Surrogate-model predictions

Compound & Space group & System & Theory & Remark & Result \\
\hline
AlAs & F$\bar{4}$3m & diffusion of interstitial tin, zinc-blende, neutral charge state & ML-r2SCAN & - & migration barrier 0.87 eV \\
3C-SiC & F$\bar{4}$3m & aluminum dopant on a carbon site paired with a nitrogen dopant on a carbon site & surrogate HSE06 & - & binding energy (positive if they attract) (Al_C(0) + N_C(+1) → Al_C–N_C(+1)) 0.34 eV \\
wurtzite GaN & P6$_{3}$mc & phosphorus dopant on a nitrogen site paired with a tellurium dopant on a nitrogen site & surrogate HSE06 & shallow levels aren't counted & transition level below conduction band (+3/+2) 2.77 eV \\
ferroelectric orthorhombic HfO$_{2}$ & - & beryllium dopant on a hafnium site paired with a nitrogen dopant on an oxygen site & estimated HSE06 & shallow levels aren't counted & transition level above valence band (0/-1) 2.68 eV \\
zincblende GaAs & F$\bar{4}$3m & antisite arsenic on the gallium sublattice paired with a niobium dopant on a gallium site & surrogate HSE06 & shallow levels aren't counted & transition level above valence band (+2/+1) 0.56 eV \\
BN & F$\bar{4}$3m & barium dopant on a boron site paired with a sulfur dopant on a nitrogen site & ML-HSE06 & shallow levels aren't counted & transition level above valence band (+1/0) 1.75 eV \\
TaC & Fm$\bar{3}$m & vacancy-assisted diffusion of substitutional hafnium on tantalum sites, rock-salt & ML-estimated r2SCAN & - & migration barrier 4.91 eV \\
zincblende SiGe & - & silver dopant on a germanium site paired with a sodium dopant on a silicon site, compositionally ordered alloy & surrogate HSE06 & - & binding energy (positive if they attract) (Ag_Ge(0) + Na_Si(0) → Ag_Ge–Na_Si(0)) 1.45 eV \\
β-Si3N4 & P63/m & Ge on Si's site next to interstitial Si & estimated HSE06 & shallow levels aren't counted & transition level above valence band (-2/-3) 5.73 eV \\
SiO$_{2}$ & P3$_{2}$21 & diffusion of interstitial silver, α-quartz, 2+ charge state & estimated r2SCAN & - & migration barrier 0.25 eV \\
w-AlN & - & phosphorus dopant on an aluminum site paired with an aluminum vacancy & ML-estimated HSE06 & - & binding energy (positive if they attract) (P_Al(+2) + v_Al(-1) → P_Al–v_Al(+1)) 2.01 eV \\
MgO & Fm$\bar{3}$m & vacancy-assisted diffusion of substitutional tellurium on oxygen sites, rock-salt, 2- charge state & ML-estimated r2SCAN & - & migration barrier 5.31 eV \\
zircon-type HfSiO$_{4}$ & - & aluminum dopant on a hafnium site paired with an indium dopant on a hafnium site & ML-HSE06 & shallow levels aren't counted & transition level above valence band (+1/0) 0.19 eV \\
theta-Al2O3 & C2/m & interstitial C next to interstitial H & ML-estimated HSE06 & shallow levels aren't counted & transition level above valence band (0/-1) 4.33 eV \\
ZrHfO$_{4}$ & Pc & rhenium dopant on a zirconium site paired with an yttrium dopant on a zirconium site, compositionally ordered alloy & surrogate HSE06 & - & binding energy (positive if they attract) (Re_Zr(0) + Y_Zr(-1) → Re_Zr–Y_Zr(-1)) 0.06 eV \\
2H-MoS$_{2}$ & P6$_{3}$/mmc & niobium dopant on a molybdenum site paired with a silicon dopant on a molybdenum site & ML-predicted HSE06 & - & binding energy (positive if they attract) (between neutral defects) 0 eV \\
baddeleyite (ZrO$_{2}$) & - & tellurium dopant on an oxygen site paired with a tungsten dopant on a zirconium site & ML-HSE06 & - & binding energy (positive if they attract) (Te_O(+4) + W_Zr(+2) → Te_O–W_Zr(+6)) -1 eV \\
ZnTe & F-43m & Ga migration by the interstitial mechanism, zinc-blende, charge +1 & ML-predicted r2SCAN & - & migration barrier 0.99 eV \\
InP & F-43m & W migration by the interstitial mechanism, zinc-blende, charge +2 & ML-estimated r2SCAN & - & migration barrier 1.26 eV \\
wurtzite ZnO & P6$_{3}$mc & titanium dopant on a zinc site paired with the nitrogen interstitial & ML-predicted HSE06 & - & binding energy (positive if they attract) (Fermi level at mid-gap) 1.39 eV \\
cubic BAs & - & carbon dopant on an arsenic site paired with the fluorine interstitial & estimated HSE06 & - & binding energy (positive if they attract) (C_As(-1) + F_i(-1) → C_As–F_i(-2)) -0.25 eV \\
CuAu-I ordered GaInAs$_{2}$ & - & beryllium dopant on an indium site paired with a silicon dopant on an indium site, compositionally ordered alloy & estimated HSE06 & - & binding energy (positive if they attract) (Fermi level at mid-gap) 0.17 eV \\
GaP & F$\bar{4}$3m & diffusion of interstitial germanium, zinc-blende, 2+ charge state & estimated r2SCAN & - & migration barrier 1.23 eV \\
α-quartz GeO2 & P3121 & S on O's site next to Si on O's site & ML-predicted HSE06 & - & binding energy (positive if they attract) (S_O(0) + Si_O(0) → S_O–Si_O(0)) 1.14 eV \\